Machine-learning estimates, not calculations

{"compound": "wurtzite BeO", "system": "K interstitial and H at an interstitial site on neighbouring sites", "method": "estimated HSE06", "fixed-charge binding energy (q = +2) [eV]": -0.58}